Learned estimates of DFT results for known or invented materials (not simulated directly).

With ML-r2SCAN+rVV10, we obtain for Ac6Sb2As3Se (No. 12) an estimated band gap with spin-orbit coupling of 0.00 eV.
With ML-r2SCAN+U, we obtain for La2MnCr3O8 (No. 14) a largest atomic moment of 3.86 μB.
With ML-r²SCAN, we obtain for RuNb2Au6 (C2/m) a mean interband ε2 from 800 to 2500 nm of 44.2.
With ML-r2SCAN+rVV10, we obtain for Sr2PdIn (No. 160) a resistivity times mean free path along best axis of 16.3 ×10⁻¹⁶ Ω m².
Calculations on K2CoS2 (No. 166) with ML-r2SCAN+rVV10 shifted to the HSE06 gap yield a refractive index at long wavelengths of 1.96.
Calculations on HfLa2Al (No. 123) with ML-r²SCAN yield a resistivity times mean free path along best axis of 13.0 ×10⁻¹⁶ Ω m².
With ML-r2SCAN+U, we obtain for a neutral O vacancy in CuAlCrO4 (C2/c) (O-rich) a change of net moment of 0.30 μB.
With ML-r2SCAN and HSE06, we obtain for Am2Ge2O7 (No. 1) a largest longitudinal d of 9.3 pC/N.
Calculations on N6H4F2O (P212121) with ML-r2SCAN+rVV10 yield a density of 1.83 g/cm³.
Calculations on CaFe4In3 (No. 123) with ML-r²SCAN (remark: probably metallic, and in good metals electrons carry most of the heat) yield a minimum lattice thermal conductivity of 0.690 W/(m K).
Calculations on Fe3GeO4 (P63) with ML-r²SCAN yield an electron polaron binding of 73 meV.
With ML-r²SCAN, we obtain for DyGaO3 (No. 2) (temperature: 300 K) a frequency below which heat is carried (50%) of 47.1 cm-1.
With ML-r²SCAN, we obtain for Zr4LiPt3 (No. 47) a colour CIELAB (L*) of 80.0.
With ML-r2SCAN shifted to the HSE06 gap, we obtain for BeGaInSe4 (No. 82) an onset of direct absorption at 1 per μm of 2.54 eV.
With ML-r2SCAN+rVV10, we obtain for NbAuTe5 (No. 62) a hydrostatic bulk modulus of 28 GPa.
Calculations on Cs2Li3GaS4 (No. 72) with ML-r2SCAN shifted to the HSE06 gap yield an estimated onset above band gap of 0.303 eV.